Surrogate-model predictions

We ran ML-predicted HSE06 on a Feᵢ-Re_{Al} pair in alpha-aluminum oxide (remark: shallow levels aren't counted) and found that its transition level below conduction band (+4/+3) is 6.07 eV.